Learned estimates of DFT results for possibly hypothetical materials.

When YSF [P4/nmm] is calculated with ML-r2SCAN meta-GGA (remark: without LO-TO splitting), the top zone-centre optical mode is 379 cm⁻¹.
When FrBa5Bi2SbS11 [P21/c] is calculated with ML-r²SCAN+rVV10 (remark: without LO-TO splitting), the top zone-centre optical mode is 350 cm⁻¹.
When Zn2InGaSb2Se2 [P63mc] is calculated with ML-r²SCAN+rVV10 (remark: without LO-TO splitting), the top zone-centre optical mode is 237 cm⁻¹.
We ran ML-r2SCAN meta-GGA on MgAgSb [I-4c2] (remark: without LO-TO splitting) and found that its top zone-centre optical mode is 216 cm⁻¹.
We ran ML-r2SCAN meta-GGA on Bi(TeO3)F [P21/c] (remark: without LO-TO splitting) and found that its top zone-centre optical mode is 728 cm⁻¹.
We ran ML-r²SCAN+U on Ni2P5O15 [P2/c] (remark: without LO-TO splitting) and found that its top zone-centre optical mode is 1265 cm⁻¹.
We ran ML-r2SCAN meta-GGA on Sr2CdTeO6 [P21/c] (remark: without LO-TO splitting) and found that its top zone-centre optical mode is 721 cm⁻¹.
When MoO2F [P3121] is calculated with ML-r²SCAN+rVV10 (remark: without LO-TO splitting), the top zone-centre optical mode is 859 cm⁻¹.
We ran ML-r2SCAN meta-GGA on RuPt3Se4O20 [C2/c] (remark: without LO-TO splitting) and found that its top zone-centre optical mode is 896 cm⁻¹.
When K2In6Ge4Te3O18 [P21] is calculated with ML-r2SCAN meta-GGA (remark: without LO-TO splitting), the top zone-centre optical mode is 846 cm⁻¹.
When Zn8As5P [F-43m] is calculated with ML-r2SCAN meta-GGA (remark: without LO-TO splitting), the top zone-centre optical mode is 293 cm⁻¹.
We ran ML-r2SCAN meta-GGA on CIn2ZnF8 [P-1] (remark: without LO-TO splitting) and found that its top zone-centre optical mode is 1201 cm⁻¹.